Approximate values from a learned model for materials that may not exist (not simulated directly).

ML-r²SCAN predicts that Mn3CoAs3 (Pnma) has an intrinsic resistivity at 300 K of 77 uOhm cm. ML-r²SCAN predicts that Hf3TiAlB4As4Pb (P-6m2) has an intrinsic resistivity at 300 K of 20.7 uOhm cm. ML-r²SCAN predicts that Nb4SbC2 (Cmmm) has an intrinsic resistivity at 300 K of 41.0 uOhm cm. ML-r²SCAN predicts that Sc6N (P-31m) has an intrinsic resistivity at 300 K of 124 uOhm cm.